{"compound": "Sn2Ta3HS6", "space_group": "P63/mcm, no. 193", "method": "ML-r2SCAN+rVV10", "predicted band gap Eg [eV]": 0.0}
{"compound": "Fm-3m RbCl(100) on P2/c ScNbO4(010)", "method": "ML-r2SCAN+rVV10 with HSE06 band edges", "ΔEv (film relative to the substrate) [eV]": -0.2}
{"compound": "amorphous Ge25Si18Te43Se14", "method": "ML-r2SCAN+D3", "remark": "a learned potential made the glass", "formation energy [eV atom⁻¹]": 0.0}
{"compound": "Mg4PoSe3(0001) surface", "space_group": "P-3m1, no. 164", "method": "ML-r²SCAN", "IP [eV]": 4.8}